Machine-learning estimates, not calculations

hexagonal Pt2Si3(0001) with a hexagonal Ti(10-11) overlayer / estimated r2SCAN+rVV10 / work of separation: 4.08 J m-2
orthorhombic GeAsSe(001) with a cubic ScS(100) overlayer / estimated r2SCAN+rVV10 (remark: this method failed a lab check: work of separation) / work of separation: 0.79 J m-2